formula  space group  functional  shear modulus [GPa]
MgZn9In20Ni3Au3  C2/c  ML-DFT-r2SCAN  25.2
NbTl3Sb4Au15  Amm2  ML-DFT-r2SCAN  16.2
Ag3In2O4  R-3m  ML-DFT-r2SCAN  29.3
La3Y22Bi9  I4/mcm  ML-DFT-r2SCAN  30.7
GaIn3Li2As2Te2Se2  C2/m  ML-r2SCAN+rVV10  16.1
ZrTiC2  R-3m  ML-DFT-r2SCAN  178
ZnSc3Zr2Y4  P-3m1  ML-DFT-r2SCAN  29.8
LiNi2As  C2/m  ML-DFT-r2SCAN  43.3